Surrogate-model predictions

At the ML-HSE06 level, the P_Si-Sb_C pair in 3C-SiC shows a stabilization energy of the pair in P_Si(+1) + Sb_C(+1) + 2 e⁻ → P_Si–Sb_C(0) of -0.01 eV.
According to surrogate HSE06, interstitial Cr next to interstitial H in alpha-quartz SiO2 has a charge-neutral pair binding energy of 2.68 eV.
At the surrogate HSE06 level, the Ti_Si-Fe_i complex in c-Si (remark: shallow levels aren't counted) shows a transition level above valence band (+1/0) of 0.78 eV.
At the surrogate HSE06 level, B on Zn's site next to Ga on Zn's site in zinc-blende ZnSe (remark: shallow levels aren't counted) shows a +2/0 charge-state transition energy above the VBM of 2 eV.
According to estimated HSE06, Ag on Hf's site next to interstitial H in baddeleyite-type HfO2 has a binding energy at E_F = the conduction band's bottom of -0.22 eV.
At the ML-predicted HSE06 level, the 1NN complex of the P_Al substitutional defect with the C-on-O substitution in α-Al2O3 (space group R-3c) (remark: shallow levels aren't counted) shows a ε(-2/-4) referenced to the valence band edge of 7.18 eV.
According to ML-r2SCAN, the Ag interstitial in the 0 charge state in ZrO2 (space group P42/nmc) (tetragonal) has a kinetic barrier to long-range diffusion of 1.38 eV.
At the ML-estimated HSE06 level, the nearest-neighbour pair of the V_Ce defect and substitutional Sn on the Ce site in fluorite CeO2 (remark: shallow levels aren't counted) shows a position of the +1/0 level above the VBM of 1.02 eV.
According to ML-predicted HSE06, Ag occupying one Ga site immediately neighbouring a single Fe atom replacing Ga in β-Ga2O3 has a complex binding energy, Ag_Ga(-2) + Fe_Ga(0) → Ag_Ga–Fe_Ga(-2) of 0.08 eV.
At the ML-HSE06 level, a complex of a Sr atom occupying a La site and a F atom at an interstitial site in hexagonal La2O3 (remark: shallow levels aren't counted) shows an energy of the 0/-1 transition below the conduction band bottom of 4.25 eV.
According to surrogate HSE06, the La_Si-Ti_Si complex in orthorhombic Si2N2O (remark: shallow levels aren't counted) has a (-1/-2) level measured from the valence band maximum of 5.14 eV.
At the ML-estimated r2SCAN level, Au interstitial with charge -1 in GaN (space group P63mc) (wurtzite) shows a hopping barrier for long-range diffusion of 0.72 eV.
According to ML-predicted HSE06, diffusing Ga interstitials in charge state -1 in zinc-blende AlAs has a migration enthalpy of 1.07 eV.
According to estimated HSE06, Cu at an interstitial site and the Mg-on-Zr substitution side by side in HfZrO4 (space group Pc) (an ordered alloy) has a charge-conserving binding energy for Mg_Zr(0) + Cu_i(+2) → Mg_Zr–Cu_i(+2) of 0.87 eV.
At the ML-predicted HSE06 level, a single Zr atom replacing Ga and substitutional Mg on the In site side by side in InGaZnO4 (space group P2/m) (an ordered alloy) shows a binding energy (positive if they attract) (between neutral defects) of 2.92 eV.
At the ML-estimated HSE06 level, the 1NN complex of Na substituting for C with the H_i defect in C (space group Fd-3m) shows a binding energy of the pair in charge state 0 of 4.3 eV.